Estimated by a model fitted to DFT

| Formula | Method | Remark | Work of separation [J m⁻²] |
|---|---|---|---|
| tetragonal MoB(001)/cubic Fe(100) | estimated r²SCAN+rVV10 | - | 4.9 |
| orthorhombic ZrGe₂(010)/cubic InP(110) | estimated r²SCAN+rVV10 | this method failed a lab check: work of separation | 1.5 |